Values estimated by a neural network for materials that may not exist

[ML-DFT (r2SCAN)] Rh3Ga3Si4 (Im-3m), (110) surface: electron work function = 4.5 eV